ML-r²SCAN predicts that Co$_{3}$Au in Cmce, orthorhombic has a bulk modulus of 181 GPa.

ML-GGA-PBEsol gives CaPtZn$_{2}$Si in Imm2, orthorhombic a bulk modulus of 96 GPa.

ML-r2SCAN+rVV10 predicts that Y$_{9}$Mn$_{3}$Bi$_{4}$B$_{4}$ in P222, orthorhombic has a bulk modulus of 70 GPa.

ML-r2SCAN+rVV10 gives FrH2Cl3 in C2/c a bulk modulus of 12 GPa.

ML-r²SCAN predicts that Ba$_{2}$SnSi$_{2}$O$_{7}$ in P$\bar{4}$2$_{1}$m, tetragonal has a bulk modulus of 70 GPa.

ML-r²SCAN predicts that RbMnOsO$_{6}$ in P312, trigonal has a bulk modulus of 50 GPa.

ML-r²SCAN predicts that Th$_{3}$O$_{4}$H$_{4}$ in P2/c, monoclinic has a bulk modulus of 130 GPa.

ML-r²SCAN gives ScZrTa$_{2}$N$_{4}$ in P$\bar{3}$m1, trigonal a bulk modulus of 295 GPa.

ML-r²SCAN predicts that Y$_{2}$MgRh$_{2}$ in Immm, orthorhombic has a bulk modulus of 94 GPa.

ML-r2SCAN+rVV10 predicts that Lu3RhSe6 in Fdd2 has a bulk modulus of 57 GPa.

ML-r2SCAN+rVV10 predicts that LiYGaSbO6 in Pc has a bulk modulus of 165 GPa.

ML-r²SCAN gives SrAu$_{6}$Zn in P4/mmm, tetragonal a bulk modulus of 96 GPa.